Source of all values: a machine-learned model estimating the named method's output, not calculations or measurements. Some random noise has been added.

For the pair binding strength (energy by which the neutral pair lies below its separate neutral constituents) for tetragonal SrTiO3 containing substitutional Be on the Sr site and a vacancy on the Ti sublattice as nearest neighbours, the ML-estimated HSE06 value is 1.6 eV.
As for a complex of the Bi-on-C substitution and a single Co atom replacing Si at nearest-neighbour separation in 3C-SiC, the binding energy (cost of moving the two defects far apart, all species neutral) with ML-estimated HSE06 comes out at 3.7 eV.
The predicted binding energy for the nearest-neighbour pair of one H atom in place of a host Se atom and the O_Se substitutional defect in ZnSe (F-43m) (remark: all defects neutral), using ML-estimated HSE06, is 0.2 eV.
With exchange and correlation described by ML-estimated HSE06, the neutral binding energy (referenced to the two isolated neutral defects, positive if pairing is favoured) for the Mo_Al substitutional defect and O occupying one As site side by side in zinc-blende AlAs is 0.45 eV.
This section concerns the 1NN complex of P occupying one O site with an extra Zr atom between lattice sites in La2O3 (P-3m1), whose binding energy (energy released when two neutral defects form a neutral pair) in ML-estimated HSE06 is 3.59 eV.
At the ML-estimated HSE06 level, the binding energy (neutral pair relative to its separate neutral parts, positive if bound) for the Pt-on-Si substitution and Co substituting for Si side by side in SiC (P63mc) is 1.62 eV.
Within the ML-estimated HSE06 approximation, the pair binding energy (energy of the isolated neutral defects minus that of the neutral pair) for a single Pd interstitial with substitutional In as its nearest neighbour in C (Fd-3m) takes the value about 3.9 eV.
In the ML-estimated HSE06 description of an interstitial Ti atom in the first coordination shell of C at a site normally held by N in wurtzite AlN, the complex binding energy (sum of the two neutral formation energies minus that of the neutral pair) is 5.5 eV.
For the 1NN complex of C on the Zr sublattice with Zn substituting for Zr in Hf0.5Zr0.5O2 in hafnia's polar orthorhombic form, with Hf and Zr in alternate (001) planes, the binding energy (cost of moving the two defects far apart, all species neutral) expected from ML-estimated HSE06 is 0.3 eV.
Using ML-estimated HSE06, we find that the pair binding energy for substitutional F on the Te site with Au substituting for Cd as its nearest neighbour in CdTe (F-43m) (remark: all defects neutral) is 1.57 eV.
At the ML-estimated HSE06 level, the neutral-pair binding energy for the first-neighbour pair formed by the Ta interstitial and one C atom in place of a host Te atom in zinc-blende ZnTe is 3.3 eV.
The binding energy obtained with ML-estimated HSE06 for Bi occupying one Sb site and the Sb monovacancy side by side in zinc-blende GaSb (remark: all defects neutral) is 0.99 eV.
In ML-estimated HSE06, the neutral complex binding energy associated with the Se_O substitutional defect directly beside an interstitial Au atom in rutile GeO2 is 0.2 eV.
For interstitial C immediately neighbouring the Zr_i defect in bulk 2H-WSe2, the neutral binding energy (referenced to the two isolated neutral defects, positive if pairing is favoured) expected from ML-estimated HSE06 is about 2.0 eV.
Within the ML-estimated HSE06 approximation, the defect-pair binding energy (all species neutral, positive for attraction) for interstitial Nb directly beside the N-on-O substitution in rhombohedral LaAlO3 takes the value about 4.2 eV.
